crystal  method  remark  valence offset (film less substrate) [eV]
rock-salt NaI(100)/rhombohedral YOF(011̄2) interface, coincidence cell 2  ML-r2SCAN+rVV10 with HSE06 band edges  -  1.89
trigonal CaI₂(0001)/hexagonal MoTe₂(0001) interface  ML-r2SCAN+rVV10 with HSE06 band edges  -  -1.80
wurtz-stannite Cu₂MgSiS₄(010)/tetragonal Sr₃SiO₅(101) interface  ML-r2SCAN+rVV10 with HSE06 band edges  -  1.32
tetragonal GeO₂(100)/tetragonal NdOBr(001) interface  ML-r2SCAN+rVV10 with HSE06 band edges  4f levels left out  -1.75
rhombohedral In₆WO₁₂(112̄0)/hexagonal ZnO(101̄0) interface  ML-r2SCAN+rVV10 with HSE06 band edges  -  -0.58
rhombohedral LaAlO₃(011̄2)/tetragonal AuI(001) interface  ML-r2SCAN+rVV10 with HSE06 band edges  -  -1.00
Fm-3m NaBr(100) on R-3 La4Ti3O12(10-14)  ML-r2SCAN+rVV10 with HSE06 band edges  -  -0.16
SiO₂(110) (I4̄2d)/rhombohedral ZnPdF₆(011̄2) interface  ML-r2SCAN+rVV10 with HSE06 band edges  -  0.76
fluorite ThO₂(111)/trigonal BaMg₂Bi₂(101̄1) interface, coincidence cell 2  ML-r2SCAN+rVV10 with HSE06 band edges  -  -4.26
cubic ScF₃(110)/tetragonal MgF₂(110) interface  ML-r2SCAN+rVV10 with HSE06 band edges  -  -0.36
P63mc CdS(0001)A on P-4m2 CdZnTe2(100) [zincblende (110)]  ML-r2SCAN+rVV10 with HSE06 band edges  -  -1.17
tetragonal GeO₂(100)/rhombohedral KHoS₂(101̄4) interface  ML-r2SCAN+rVV10 with HSE06 band edges  4f levels left out  -2.71
rhombohedral TlBiS₂(101̄4)/cubic CsF(100) interface  ML-r2SCAN+rVV10 with HSE06 band edges  -  3.98
orthorhombic Ca₃AsN(110)/trigonal MgAl₂C₂(0001) interface  ML-r2SCAN+rVV10 with HSE06 band edges  -  0.43
cubic NaBr(100)/rhombohedral CaCN₂(011̄2) interface, coincidence cell 2  ML-r2SCAN+rVV10 with HSE06 band edges  -  -1.24
rock-salt LuN(100)/hexagonal BaAgSb(101̄0) interface  ML-r2SCAN+rVV10 with HSE06 band edges  -  -0.98
grossite CaAl₄O₇(100)/orthorhombic La₃TaO₇(001) interface  ML-r2SCAN+rVV10 with HSE06 band edges  -  -0.74
cubic ScPdSb(100)/zircon-type YVO₄(100) interface  ML-r2SCAN+rVV10 with HSE06 band edges  -  4.29
P-3m1 MgBr2(0001) on C2/m Y2Si2O7(110)  ML-r2SCAN+rVV10 with HSE06 band edges  -  -0.33
F-43m CdTe(111)A on Pm-3m BaSnO3(100)  ML-r2SCAN+rVV10 with HSE06 band edges  -  2.29
tetragonal MgSiAs₂(100)/InSe(0001) (P6₃/mmc) interface  ML-r2SCAN+rVV10 with HSE06 band edges  -  0.39
Fm-3m PbS(100) on Fd-3m C(100)  ML-r2SCAN+rVV10 with HSE06 band edges  -  1.00
cubic BeS(110)/trigonal MgCl₂(0001) interface  ML-r2SCAN+rVV10 with HSE06 band edges  -  1.92
Pn-3m Cu2O(110) on P63mc ZnO(0001)A  ML-r2SCAN+rVV10 with HSE06 band edges  -  1.42
zinc-blende ZnTe(111)A/tetragonal TeO₂(100) interface  ML-r2SCAN+rVV10 with HSE06 band edges  -  2.20
cubic CaO(100)/tetragonal BaTiO₃(100) interface  ML-r2SCAN+rVV10 with HSE06 band edges  -  0.16
CsCl-type TlCl(110)/cubic C(111) interface  ML-r2SCAN+rVV10 with HSE06 band edges  -  0.26
BiYO₃(100) (Pna2₁)/tetragonal AgInS₂(110) interface  ML-r2SCAN+rVV10 with HSE06 band edges  -  -0.84
orthorhombic YAlO₃(100)/orthorhombic SiSe₂(110) interface  ML-r2SCAN+rVV10 with HSE06 band edges  -  -1.18
ilmenite-type CaSnO₃(101̄4)/cubic AlP(110) interface  ML-r2SCAN+rVV10 with HSE06 band edges  -  -2.62
tetragonal TeO₂(101)/orthorhombic RuSb₂(110) interface  ML-r2SCAN+rVV10 with HSE06 band edges  -  -2.10
trigonal SrMg₂As₂(0001)/cubic AlAs(110) interface  ML-r2SCAN+rVV10 with HSE06 band edges  -  0.16